| crystal | space group | system | theory | result |
|---|---|---|---|---|
| Rh2NiMgB | P4/mmm, tetragonal | (110)-oriented surface | ML-BEEF-vdW, on RPBE's structures | H adsorption energy (BEEF-vdW) -0.6 eV |
| GaCo4Rh7 | P-1, triclinic | (001)-oriented surface | ML-RPBE | ΔE_H (RPBE) -0.4 eV |
| ordered MgSnSb1.5P0.5 | C2, monoclinic | (131)-oriented surface | ML-RPBE | ΔE_O (RPBE) -0.2 eV |
| TlSi12Ge6As6 | P2_1, monoclinic | (20-1)-oriented surface | ML-DFT-r2SCAN | H adsorption energy (r2SCAN) -0.7 eV |
| AuRh2IrBiY4 | P3m1, trigonal | (11-20)-oriented surface | ML-DFT-r2SCAN | H adsorption energy (r2SCAN) -0.8 eV |
| Mn8Zn3Lu3 | Immm, orthorhombic | (001)-oriented surface | ML-DFT-r2SCAN | adsorption energy of CO calculated with the r²SCAN functional -2.6 eV |
| SrNiGeSeO6 | P1 | (010) surface | an ML model of the study of adsorption in HSE06+D4 (starting from r2SCAN's structures) | ΔE_ads(CO) at the HSE06-D4 level -0.5 eV |
| MgNb2C | P6_3/mmc, hexagonal | (0001)-oriented surface | ML-DFT-r2SCAN | F adsorption energy (r2SCAN) -2.8 eV |
| AlPd5Te2 | I4/mmm, tetragonal | (001)-oriented surface | an ML model of the study of adsorption in HSE06+D4 (starting from r2SCAN's structures) | ΔE_ads(CO) at the HSE06-D4 level -0.2 eV |
| IrRuBaB2 | Pmm2, orthorhombic | (101)-oriented surface | ML-DFT-r2SCAN | Cl adsorption energy (r2SCAN) -2.6 eV |
| CuCoRhGa2 | P4/nmm | (001) surface | ML-RPBE | ΔE_H (RPBE) -0.1 eV |
| Mo3NiZnO8 | C2, monoclinic | (111)-oriented surface | ML-RPBE | ΔE_C (RPBE) 3.5 eV |